Machine-learning estimates, not calculations

[ML-estimated HSE06] A-type La2O3, nearest-neighbor pair of substitutional Mn on the La sublattice and Mg replacing a La atom (remark: shallow levels aren't counted): transition level above valence band (0/-1) = 1.75 eV
[ML-predicted HSE06] MgO [Fm-3m], Na at a site normally held by Mg with the Mn interstitial as its nearest neighbour (remark: shallow levels aren't counted): 0/-1 level relative to the VBM = 5.05 eV
[surrogate HSE06] monoclinic HfO2, Li atom occupying a Hf site next to a Mn atom at an interstitial site (remark: shallow levels aren't counted): position of the +1/0 level above the VBM = 1.92 eV
[estimated HSE06] HfZrO4 [Pc], nearest-neighbour pair of substitutional Y on the Zr site and one F atom in an interstitial position, an ordered alloy (remark: shallow levels aren't counted): transition level above valence band (-1/-2) = 1.36 eV
[ML-predicted HSE06] wurtzite AlN, Li on Al's site next to interstitial O (remark: shallow levels aren't counted): (0/-1) level measured from the valence band maximum = 1.5 eV
[ML-HSE06] monoclinic Ga2O3, single N atom replacing O with As at a site normally held by O as its nearest neighbour (remark: shallow levels aren't counted): +2/+1 level relative to the VBM = 2.31 eV
[surrogate HSE06] orthorhombic Si2N2O, Ga-on-Si substitution and a single Si atom replacing N side by side (remark: shallow levels aren't counted): transition level above valence band (+2/+1) = 1.3 eV
[ML-HSE06] rhombohedral perovskite LaAlO3, Ba_Al-Re_Al pair (remark: shallow levels aren't counted): (-1/-2) level measured from the valence band maximum = 4.84 eV
[estimated HSE06] 4H-SiC, C monovacancy paired with Lu at a site normally held by Si at nearest-neighbour distance (remark: shallow levels aren't counted): transition level above valence band (+1/0) = 1.68 eV
[ML-estimated HSE06] rutile TiO2, complex of the C interstitial and the Hf_Ti substitutional defect at nearest-neighbour separation (remark: shallow levels aren't counted): +4/+2 thermodynamic level (from VBM) = 2.23 eV
[surrogate DFT-HSE06] diamond cubic Si, N substitutional complexed with an interstitial vanadium atom (remark: shallow levels aren't counted): transition level above valence band (+1/0) = 0.54 eV
[ML-predicted HSE06] tetragonal SrTiO3 [I4/mcm], Fe_Sr-Sb_Sr complex (remark: shallow levels aren't counted): ε(0/-1) referenced to the valence band edge = 3.22 eV